ML-DFT (r2SCAN) gives the (0001) surface of hexagonal LiSc2Nb3Se6 (P63/mmc) an ionization potential (IP) of 2.38 eV. ML-r²SCAN with HSE06's shift predicts that BaAlOx glass (Ba:Al = 68:32) (remark: a learned potential made the glass; this method failed a lab check) has a predicted E_Tauc of 4.32 eV. ML-r²SCAN+rVV10 predicts that ML phosphorene contacted by CuZn(110) has an unrelaxed interfacial cleavage energy of 1.00 J m-2. ML-DFT (r2SCAN) predicts that the (21-30) surface of hexagonal Ta5Ge3Sc (P63/mcm) has an E_vac − EF of 4.27 eV. ML-r²SCAN with HSE06 band edges predicts that a TiP contact on N-terminated diamond(111) (remark: this method failed a lab check) has an n-type Schottky barrier height of 1.43 eV. an ML model of a dielectric-dependent hybrid with spin–orbit coupling gives a β-In0.5Ga1.5O3/β-Al1.25Ga0.75O3 heterostructure on β-Al0.75In0.5Ga0.75O3(010) (remark: this method failed a lab check) a conduction-band offset (β-Al1.25Ga0.75O3 minus β-In0.5Ga1.5O3) of 1.61 eV. ML-r²SCAN+rVV10 with HSE06 band edges predicts that a Mg(0001) coating on AlPO4(10−12) (berlinite structure) has an n-type Schottky barrier height of 2.00 eV. ML-DFT (r2SCAN) predicts that a-Al2O3 covered by Be3W (remark: a learned potential made the glass) has a work of separation with slabs frozen at the interface geometry of 2.76 J m-2. ML-DFT (r2SCAN) gives gallium aluminum oxide glass (Ga0.59Al0.41O1.5) (remark: a learned potential made the glass) an εs of 10.2. ML-hybrid DFT (HSE06) gives the (100) surface of triclinic ordered SiTe1.5S0.5 (P-1) (from the bulk band edges) an ionization potential (IP) of 5.65 eV. ML-DFT-PBEsol predicts that tetragonal Cu2TaRh4Al (P4/mmm) has a heat of formation of -0.54 eV per atom. ML-HSE06 with spin–orbit coupling predicts that an InAs/In0.3125Al0.25Ga0.4375As0.3125Sb0.6875 heterostructure on GaSb(001) (remark: this method failed a lab check) has a conduction-band offset (In0.3125Al0.25Ga0.4375As0.3125Sb0.6875 minus InAs) of 0.77 eV. ML-r²SCAN+rVV10 with HSE06 band edges gives a Fm-3m LaMg3(100) contact on F-43m SiC(111)B, lattice match 2 (remark: this method failed a lab check) an n-type Schottky barrier height of 0.38 eV. ML-r²SCAN+rVV10 gives the (331) surface of BaHgSnTe4 (Fdd2) a surface formation energy of 0.39 J m-2. ML-hybrid DFT (HSE06) predicts that triclinic K7Ti11GeSe22 (P1) has a predicted band-gap energy of 1.31 eV. ML-DFT (r2SCAN) gives cubic Ni6ZnSn (Fm-3m) a predicted band-gap energy of 0.00 eV.